Predictions of a model fitted to DFT for known or invented materials.

1. CaAl4O7(100) (C2/c)/ZnAl2S4(100) (Fd-3m) heterostructure: ML-r²SCAN+rVV10 with HSE06 band edges band offset VBM(CaAl4O7) − VBM(ZnAl2S4) -0.74 eV
2. Ti16O31 (Amm2), (111) surface, from the bulk band edges: ML-r²SCAN+U IP 5.14 eV
3. CaN2O2F8 (No. 12): ML-r²SCAN+rVV10 average electron effective mass 4.3 m_e
4. Nd2CaZrO6 (R3): ML-HSE06 hybrid DFT (remark: 4f levels left out) predicted band gap 6.06 eV
5. SbNSe (No. 14): ML-r²SCAN+rVV10 average electron effective mass 0.61 m_e
6. lithium nickel vanadate (LiNiVO4) (No. 13): ML-r²SCANh low-frequency dielectric constant 13.9
7. Mo3Si on SiGe(001): ML-r²SCAN with HSE06 band edges (remark: this method failed a lab check) n-type SBH 0.67 eV
8. NiAsTcO7 (R-3): ML-r²SCAN+U+rVV10 incompressibility 62 GPa
9. Sc5Si3 on Si(001), with interfacial Al: ML-r²SCAN with HSE06 band edges (remark: this method failed a lab check) n-type SBH 0.20 eV
10. amorphous GeTeSe (atomic ratio Ge:Te:Se = 29:35:36): ML-r²SCAN+rVV10 (remark: a learned potential made the glass) Young modulus 18.1 GPa
11. SrFeGe (110) (No. 109): ML-r2SCAN meta-GGA vacuum work function 3.14 eV
12. Ho2(CO3)(OH)4 (No. 14), O vacancy (V_O) diffusion, ion charge: -2, path: the easiest: ML-r²SCAN on a learned potential's paths migration energy ΔEm 0.68 eV
13. P21/m ZrS3(001) on Pnma YScO3(110): ML-r²SCAN+rVV10 with HSE06 band edges band offset VBM(ZrS3) − VBM(YScO3) -0.55 eV
14. CdIn2SnAs4 (No. 121): ML-r²SCAN+rVV10 incompressibility 59 GPa
15. SrLi20Ca4Zn4O19 (Pba2): ML-r2SCAN meta-GGA average electron effective mass 0.55 m_e
16. amorphous Si12.9La10.1Al9.4Ta3.6O64: ML-r2SCAN meta-GGA (remark: a learned potential made the glass) predicted band gap (tail states included) 4.30 eV